Q: What does ML-r²SCAN give for amorphous Si57O32B11 at 2.213 g/cm³ (remark: a learned potential made the glass)?
A: The static dielectric constant is 11.3.

Task: estimate the ML-r²SCAN result for Si–Ca–Ga–O glass (14.4 at.% Si, 14 at.% Ca, 11.6 at.% Ga and 60.1 at.% O) (remark: a learned potential made the glass).
Answer: static dielectric constant 9.0

Task: estimate the ML-r²SCAN result for amorphous As22S14Se64 (remark: a learned potential made the glass).
Answer: static dielectric constant 9.0

Q: What does ML-r²SCAN give for Al–Ti–Si–O–N glass (31.2 at.% Al, 6.2 at.% Ti, 4.2 at.% Si, 40.3 at.% O and 18.1 at.% N) (remark: a learned potential made the glass)?
A: The static dielectric constant is 11.1.

Task: estimate the ML-r²SCAN result for Zr–Ga–O glass (20.5 at.% Zr, 15.4 at.% Ga and 64.1 at.% O) (remark: a learned potential made the glass).
Answer: static dielectric constant 18.3

Q: What does ML-r²SCAN give for Al–O–N glass (41.5 at.% Al, 50.9 at.% O and 7.6 at.% N) (remark: a learned potential made the glass)?
A: The static dielectric constant is 8.8.

Task: estimate the ML-r²SCAN result for amorphous La57Fe33Sc10 oxide (remark: a learned potential made the glass).
Answer: static dielectric constant 22.0

Task: estimate the ML-r²SCAN result for Ga–Al–Zn–O glass (24.9 at.% Ga, 11.8 at.% Al, 4.1 at.% Zn and 59.2 at.% O) (remark: a learned potential made the glass).
Answer: static dielectric constant 10.6

Q: What does ML-r²SCAN give for Ge–In–Sn–O glass (16.8 at.% Ge, 9.8 at.% In, 8.4 at.% Sn and 65 at.% O) (remark: a learned potential made the glass)?
A: The static dielectric constant is 11.7.

Task: estimate the ML-r²SCAN result for amorphous Al71Ti20Zr6P3 oxide (remark: a learned potential made the glass).
Answer: static dielectric constant 12.0

Task: estimate the ML-r²SCAN result for amorphous Co62Al18Zr18Ba2 oxide (remark: a learned potential made the glass).
Answer: static dielectric constant 14.7

Q: What does ML-r²SCAN give for Si–Ta–O glass (16.4 at.% Si, 14.5 at.% Ta and 69.1 at.% O) (remark: a learned potential made the glass)?
A: The static dielectric constant is 8.5.

Task: estimate the ML-r²SCAN result for SbPSe glass (atomic ratio Sb:P:Se = 29:9:62) (remark: a learned potential made the glass).
Answer: static dielectric constant 23.4

Q: What does ML-r²SCAN give for amorphous Sr51Ti49 oxide (remark: a learned potential made the glass)?
A: The static dielectric constant is 15.8.

Q: What does ML-r²SCAN give for Si–La–B–O glass (24.9 at.% Si, 6.7 at.% La, 3.5 at.% B and 65 at.% O) (remark: a learned potential made the glass)?
A: The static dielectric constant is 6.93.

Q: What does ML-r²SCAN give for GaInSiTe glass (atomic ratio Ga:In:Si:Te = 19:7:3:71) (remark: a learned potential made the glass)?
A: The static dielectric constant is 23.3.

Q: What does ML-r²SCAN give for InSiSb glass (atomic ratio In:Si:Sb = 6:66:28) (remark: a learned potential made the glass)?
A: The static dielectric constant is 19.2.

Task: estimate the ML-r²SCAN result for Hf–Zn–Ga–W–O glass (19 at.% Hf, 9 at.% Zn, 4.3 at.% Ga, 3.6 at.% W and 64.2 at.% O) (remark: a learned potential made the glass).
Answer: static dielectric constant 16.7

Task: estimate the ML-r²SCAN result for La–Al–W–O glass (21.5 at.% La, 10.8 at.% Al, 4.8 at.% W and 62.9 at.% O) (remark: a learned potential made the glass).
Answer: static dielectric constant 19.2

Q: What does ML-r²SCAN give for Ti–Si–O glass (19 at.% Ti, 14.3 at.% Si and 66.7 at.% O) (remark: a learned potential made the glass)?
A: The static dielectric constant is 11.2.

Q: What does ML-r²SCAN give for Te–Zr–O glass (23.3 at.% Te, 10 at.% Zr and 66.7 at.% O) (remark: a learned potential made the glass)?
A: The static dielectric constant is 18.9.

Task: estimate the ML-r²SCAN result for W–Y–Nb–O glass (16.9 at.% W, 5.5 at.% Y, 5.3 at.% Nb and 72.3 at.% O) (remark: a learned potential made the glass).
Answer: static dielectric constant 11.7

Task: estimate the ML-r²SCAN result for Ga–In–Zn–O glass (25.7 at.% Ga, 8.3 at.% In, 7.5 at.% Zn and 58.5 at.% O) (remark: a learned potential made the glass).
Answer: static dielectric constant 12.6

Q: What does ML-r²SCAN give for amorphous Si74As20Ti6 oxide (remark: a learned potential made the glass)?
A: The static dielectric constant is 4.55.

Q: What does ML-r²SCAN give for MgSe glass (atomic ratio Mg:Se = 44:56) (remark: a learned potential made the glass)?
A: The static dielectric constant is 10.9.

Task: estimate the ML-r²SCAN result for amorphous Si70Ta30 oxide (remark: a learned potential made the glass).
Answer: static dielectric constant 6.41

Task: estimate the ML-r²SCAN result for amorphous Zn68Si32 oxide (remark: a learned potential made the glass).
Answer: static dielectric constant 9.2

Task: estimate the ML-r²SCAN result for TaGeSe glass (atomic ratio Ta:Ge:Se = 8:33:59) (remark: a learned potential made the glass).
Answer: static dielectric constant 11.8

Task: estimate the ML-r²SCAN result for SnSeS glass (atomic ratio Sn:Se:S = 51:44:5) (remark: a learned potential made the glass).
Answer: static dielectric constant 30.7

Q: What does ML-r²SCAN give for Hf–Ge–O glass (25 at.% Hf, 8.3 at.% Ge and 66.7 at.% O) (remark: a learned potential made the glass)?
A: The static dielectric constant is 15.7.

Task: estimate the ML-r²SCAN result for amorphous Si67Se33 oxide (remark: a learned potential made the glass).
Answer: static dielectric constant 4.95

Q: What does ML-r²SCAN give for SiN:H glass (22 at.% Si, 35 at.% N and 43 at.% H, mass density 2.031 g cm⁻³) (remark: a learned potential made the glass)?
A: The static dielectric constant is 5.12.